{"compound": "triclinic ordered Rb4.5Na1.5CuP", "space_group": "No. 2", "method": "ML-r²SCAN+rVV10, quasi-harmonic to first order", "mean linear thermal expansion coefficient at 300 K from r2SCAN [ppm/°C]": 32.4}
{"compound": "rhombohedral K2Sn(OH)6", "space_group": "No. 148", "method": "ML-r²SCAN+rVV10, quasi-harmonic to first order", "mean linear thermal expansion coefficient at 300 K from r2SCAN [ppm/°C]": 25.9}
{"compound": "monoclinic Cd2VO3(PO4)", "space_group": "No. 4", "method": "ML-r²SCAN, quasi-harmonic to first order", "mean linear thermal expansion coefficient at 300 K from r2SCAN [ppm/°C]": 7.4}
{"compound": "Sc5S2", "space_group": "C2/c", "method": "ML-r2SCAN", "average linear thermal expansivity at T = 300 K [ppm/°C]": 11.5}
{"compound": "monoclinic CuPdP2O7", "space_group": "No. 15", "method": "ML-r²SCAN+U", "average linear thermal expansivity at T = 300 K [ppm/°C]": 6.0}
{"compound": "monoclinic YSiBO5", "space_group": "No. 15", "method": "ML-r2SCAN", "average linear thermal expansivity at T = 300 K [ppm/°C]": 4.3}
{"compound": "tetragonal La2YMg3", "space_group": "No. 123", "method": "ML-r²SCAN, quasi-harmonic to first order", "mean linear thermal expansion coefficient at 300 K from r2SCAN [ppm/°C]": 13.4}
{"compound": "La7GeN5", "space_group": "C2/m", "method": "ML-r²SCAN, quasi-harmonic to first order", "mean linear thermal expansion coefficient at 300 K from r2SCAN [ppm/°C]": 8.9}
{"compound": "monoclinic KLiMgTe2", "space_group": "No. 10", "method": "ML-r²SCAN+rVV10", "average linear thermal expansivity at T = 300 K [ppm/°C]": 22.2}
{"compound": "cubic ordered FrHg0.5Cd0.5F3", "space_group": "No. 225", "method": "ML-r²SCAN, quasi-harmonic to first order", "mean linear thermal expansion coefficient at 300 K from r2SCAN [ppm/°C]": 13.6}
{"compound": "rhombohedral K9BaSr3Tl3", "space_group": "No. 146", "method": "ML-r²SCAN, quasi-harmonic to first order", "mean linear thermal expansion coefficient at 300 K from r2SCAN [ppm/°C]": 29.8}
{"compound": "monoclinic NpFe5Co5", "space_group": "No. 12", "method": "ML-r²SCAN, quasi-harmonic to first order", "mean linear thermal expansion coefficient at 300 K from r2SCAN [ppm/°C]": 11.7}
{"compound": "tetragonal RhCuAg", "space_group": "No. 129", "method": "ML-r²SCAN, quasi-harmonic to first order", "mean linear thermal expansion coefficient at 300 K from r2SCAN [ppm/°C]": 14.6}
{"compound": "monoclinic SrMg2Mo3O12", "space_group": "No. 13", "method": "ML-r2SCAN", "average linear thermal expansivity at T = 300 K [ppm/°C]": 12.4}
{"compound": "monoclinic Mg2NbN3", "space_group": "No. 12", "method": "ML-r²SCAN, quasi-harmonic to first order", "mean linear thermal expansion coefficient at 300 K from r2SCAN [ppm/°C]": 10.6}
{"compound": "orthorhombic LaDyO3", "space_group": "No. 62", "method": "ML-r2SCAN", "average linear thermal expansivity at T = 300 K [ppm/°C]": 7.9}
{"compound": "tetragonal NbGaFe3Pd3", "space_group": "No. 137", "method": "ML-r²SCAN, quasi-harmonic to first order", "mean linear thermal expansion coefficient at 300 K from r2SCAN [ppm/°C]": 12.4}
{"compound": "LaHf5Mg5Rh9", "space_group": "R-3m", "method": "ML-r²SCAN, quasi-harmonic to first order", "mean linear thermal expansion coefficient at 300 K from r2SCAN [ppm/°C]": 9.3}
{"compound": "monoclinic YPtBi", "space_group": "No. 11", "method": "ML-r²SCAN, quasi-harmonic to first order", "mean linear thermal expansion coefficient at 300 K from r2SCAN [ppm/°C]": 11.2}
{"compound": "triclinic NaLuMoWO8", "space_group": "No. 2", "method": "ML-r²SCAN, quasi-harmonic to first order", "mean linear thermal expansion coefficient at 300 K from r2SCAN [ppm/°C]": 12.9}
{"compound": "rhombohedral GaB8As6Se2", "space_group": "No. 148", "method": "ML-r2SCAN", "average linear thermal expansivity at T = 300 K [ppm/°C]": 7.2}
{"compound": "rhombohedral Ba2BeTe3", "space_group": "No. 160", "method": "ML-r²SCAN+rVV10, quasi-harmonic to first order", "mean linear thermal expansion coefficient at 300 K from r2SCAN [ppm/°C]": 15.2}
{"compound": "hexagonal YN", "space_group": "No. 173", "method": "ML-r2SCAN", "average linear thermal expansivity at T = 300 K [ppm/°C]": 4.8}
{"compound": "tetragonal Sc2RuAg", "space_group": "No. 123", "method": "ML-r2SCAN", "average linear thermal expansivity at T = 300 K [ppm/°C]": 10.6}